Approximate values: calculated results with some random noise added.

Within approximate r²SCAN+rVV10, the W_sep for tetragonal Cu2ZnGeSe4 (001) covered by hexagonal CuAlO2 (10-10) comes to about 0.2 J m⁻².
Within approximate r2SCAN, the E(d = 3.56 Å) − E(nearest pair) for q = 0 (lowest found) for the B-N pair (B_C–N_C) in cubic diamond (C) comes to about 1.4 eV.
Using approximate HSE06, we find that the pairing energy (positive if bound) for neutral defects for the As-F pair (As_Si–F_i) in zincblende Si0.5Ge0.5 (ordered alloy structure) (remark: F_i can rearrange into a lower defect) is 1.28 eV.
Density functional theory with approximate r²SCAN+rVV10 with HSE06 band edges puts the ΔE_c (top layer relative to the bottom layer) for MoSeTe on WS2 at 0.77 eV.
